Surrogate-model predictions

According to ML-r2SCAN+rVV10, Fddd RuGa2(001) on R-3c FeBO3(0001) has a work of separation of 1.6 J/m².

According to ML-r2SCAN+rVV10, I4/mmm WSi2(101) on P63/mmc WSe2(0001) (remark: this method failed a lab check: work of separation) has a work of separation of 0.3 J/m².

At the ML-r2SCAN+rVV10 level, the bct In(110)/hexagonal Hf(10-10) interface shows a work of separation of 2.5 J/m².

According to ML-r2SCAN+rVV10, the cubic HfW<sub>2</sub>(111)/body-centered cubic Mo(111) interface has a work of separation of 5.3 J/m².

At the ML-r2SCAN+rVV10 level, the orthorhombic LaRh(010)/tetragonal Pt<sub>3</sub>Ge(112) interface shows a work of separation of 2.9 J/m².

According to ML-r2SCAN+rVV10, the orthorhombic CaTi<sub>2</sub>O<sub>4</sub>(010)/cubic VN(100) interface has a work of separation of 2.2 J/m².

According to ML-r2SCAN+rVV10, the C49 HfGe<sub>2</sub>(021)/cubic LuPd(110) interface has a work of separation of 2.4 J/m².

According to ML-r2SCAN+rVV10, the hexagonal Sm(0001)/orthorhombic YGe(001) interface has a work of separation of 2 J/m².

According to ML-r2SCAN+rVV10, F-43m ZnTe(110) on I-42d CuAlTe2(110) has a work of separation of 0.9 J/m².

According to ML-r2SCAN+rVV10, the cubic TaN(100)/orthorhombic ZnSb(010) interface (remark: this method failed a lab check: work of separation) has a work of separation of 1.3 J/m².

According to ML-r2SCAN+rVV10, the tetragonal Zr<sub>2</sub>Ni(110)/cubic BaO(100) interface (remark: this method failed a lab check: work of separation) has a work of separation of 1.8 J/m².

At the ML-r2SCAN+rVV10 level, RuAl(110) bonded to ZrO<sub>2</sub>(001) (baddeleyite structure) (remark: this method failed a lab check: a work of adhesion's change between two substrates) shows a work of separation of 1.8 J/m².

At the ML-r2SCAN+rVV10 level, Pnma HfSi(210) on Fm-3m Al(111) shows a work of separation of 2.2 J/m².

According to ML-r2SCAN+rVV10, the γ-Ni(100)/cubic CdTe(100) interface (remark: this method failed a lab check: work of separation) has a work of separation of 2 J/m².

According to ML-r2SCAN+rVV10, the rhombohedral Ti<sub>8</sub>C<sub>5</sub>(01-12)/tetragonal Sr<sub>2</sub>TiO<sub>4</sub>(001) interface (remark: this method failed a lab check: work of separation) has a work of separation of 1.3 J/m².

According to ML-r2SCAN+rVV10, the full-Heusler Co<sub>2</sub>FeAl(100)/tetragonal FeNi(001) interface has a work of separation of 4.9 J/m².

According to ML-r2SCAN+rVV10, the L12 ThRh<sub>3</sub>(110)/tetragonal CuInSe<sub>2</sub>(110) interface (remark: this method failed a lab check: work of separation) has a work of separation of 2.7 J/m².

At the ML-r2SCAN+rVV10 level, the tetragonal MoSi<sub>2</sub>(001)/tetragonal NbAs(001) interface shows a work of separation of 4.3 J/m².

According to ML-r2SCAN+rVV10, the rhombohedral Sb(0001)/hexagonal Zr<sub>3</sub>Al<sub>3</sub>C<sub>5</sub>(0001) interface has a work of separation of 1.3 J/m².

According to ML-r2SCAN+rVV10, the wurtzite-stannite Cu<sub>2</sub>HgSiSe<sub>4</sub>(010)/rhombohedral KErTe<sub>2</sub>(0001) interface has a work of separation of 0.3 J/m².

According to ML-r2SCAN+rVV10, the bct In(101)/tetragonal TaTe<sub>4</sub>(100) interface has a work of separation of 0.6 J/m².

At the ML-r2SCAN+rVV10 level, Li(110) bonded to BaF<sub>2</sub>(110) (fluorite type) (remark: this method failed a lab check: a work of adhesion's change between two substrates) shows a work of separation of 0.6 J/m².

According to ML-r2SCAN+rVV10, the hexagonal close-packed Os(10-11)/tetragonal Hf<sub>3</sub>Ge<sub>2</sub>(110) interface has a work of separation of 5.7 J/m².

At the ML-r2SCAN+rVV10 level, I4/m Ti5Se4(100) on Pm-3m Ni3Ge(110) shows a work of separation of 2 J/m².

According to ML-r2SCAN+rVV10, Pm-3m ZrRh3(100) on P63/mmc PtSn(10-10) has a work of separation of 3 J/m².

At the ML-r2SCAN+rVV10 level, the MgCu2-type ZrW<sub>2</sub>(111)/CsCl-type TbMg(100) interface shows a work of separation of 3.6 J/m².